Crystal; Symmetry; System; Method; Remark; Result
rhombohedral YScCr2O6; R3, rhombohedral; -; ML-r²SCAN+U; -; modulus of rigidity 91 GPa
orthorhombic Rh6In5Ga; Cmmm, orthorhombic; -; ML-r2SCAN meta-GGA; -; formation enthalpy -0.53 eV/atom
NiSb2 (110) [Pnnm]/Ti3O (0001) [P-31c], fit 2; -; -; ML-r²SCAN+rVV10; this method failed a lab check; separation work 3.13 J m-2
ZrB12 (110) [Fm-3m]/MgTe2 (110) [Pa-3], fit 2; -; -; ML-r²SCAN+rVV10; this method failed a lab check; separation work 1.49 J m-2
tetragonal TaW2Mo5; I4/mmm, tetragonal; -; ML-r2SCAN meta-GGA; -; formation enthalpy -0.06 eV/atom
amorphous Al0.61Ta0.24Hf0.15O0.726N0.726; -; -; ML-r2SCAN meta-GGA; a learned potential made the glass; dielectric constant κ (static) 15.4
InP channel with an amorphous P2O5 dielectric; -; -; ML-r²SCAN with hybrid band edges; "a learned potential made the glass; this method failed a lab check"; conduction band offset (insulator relative to the semiconductor) 4.77 eV
LaLu2BiO6; Cm; O vacancy; ML-DD-RSH-CAM; further charges may be stable; donor level (1+/0) above Ev 3.34 eV
Al(111) on Ti2N(111) (anti-rutile structure); -; -; ML-r²SCAN+rVV10; this method failed a lab check; ideal work of separation (W_sep) 2.37 J m-2
trigonal NiVTcO7; P-3, trigonal; -; ML-r2SCAN meta-GGA; -; average linear thermal expansivity at T = 300 K 14.8 ppm/K
ScTaO4 (010) [P2/c]/Ge (111) [Fd-3m] heterointerface; -; -; ML-r²SCAN+rVV10 with HSE06 band edges; -; valence-band offset (film minus the substrate) -4.28 eV
triclinic Li2TbNpCl8; P-1, triclinic; -; ML-r²SCAN+U; 4f levels left out; estimated E_gap 2.48 eV